scandium molybdate (Sc2Mo3O12) (Pbcn, orthorhombic), interchange of one Mo atom and one Sc atom, charge: 0 by ML-r2SCAN => formation energy of a pair of neighbouring anti-site defects 4.27 eV
Ru4Pt(110) slab (I4/m, tetragonal) by ML-r2SCAN => WF 4.57 eV
Sr4RuO6 (R-3c, rhombohedral), interchange of one Ru atom and one Sr atom, charge: 0 by ML-r2SCAN => formation energy of a pair of neighbouring anti-site defects 3.20 eV
Ga0.75Al0.25Sb/Ga0.3125Al0.6875Sb heterojunction (substrate: CdTe(110)) by ML-HSE06 + spin-orbit coupling (remark: this method failed a lab check) => conduction band offset of Al0.6875Ga0.3125Sb with respect to Al0.25Ga0.75Sb 0.44 eV
Ba2TcF8(11-1) slab (C2/m, monoclinic), from the bulk band edges by ML-HSE06 => ionization potential 7.65 eV
Rh2Al2Y2O9 (Pbam, orthorhombic) by ML-r2SCAN (remark: without LO-TO splitting) => highest-frequency Γ mode without LO–TO splitting 790 cm⁻¹
barium magnesium disilicate (Ba2MgSi2O7) (P-421m, tetragonal), (101) slab by ML-r2SCAN => surface energy σ 1.00 J/m2
Ca2HoTaO6 (P21/c) by ML-r2SCAN => low-frequency dielectric constant 31.5